These calculated values have been blurred a little, so none is exact

compound  system  method  remark  result
4H-SiC  complex of interstitial O and Si on the C sublattice at nearest-neighbour separation  approximate HSE06  -  thermodynamic charge transition level (+2/0) from the valence band 1.29 eV
Hf0.5Zr0.5O2 in hafnia's polar orthorhombic form, with Hf and Zr in alternate (001) planes  vacancy of Zr next to interstitial H  approximate HSE06  -  position of the -1/-3 level above the VBM 1.6 eV
wurtzite ZnO  V_Zn defect as a nearest neighbour of a vacant Zn site  approximate HSE06  v_Zn–v_Zn(-4) may not be converged  transition level above valence band (-3/-4) 2.4 eV
silicon  Sn on the Si sublattice paired with Au occupying one Si site at nearest-neighbour distance  approximate HSE06  -  ε(+1/0) above the valence band maximum -0.04 eV
hafnon, HfSiO4  La on Hf's site next to interstitial H  approximate HSE06  -  ε(0/-2) referenced to the valence band edge 4.89 eV
α-quartz SiO2  interstitial Li atom immediately neighbouring the Mg_Si substitutional defect  approximate HSE06  -  +1/0 level, VBM-referenced 0.73 eV
monoclinic HfO2  1NN complex of substitutional S on the O site with Lu substituting for Hf  approximate HSE06  the host may rearrange around Lu_Hf–S_O(+5); Lu_Hf–S_O(+5) may not be converged; a level of Lu_Hf–S_O may be missing  energy of the +5/+3 transition above the valence band top 0.96 eV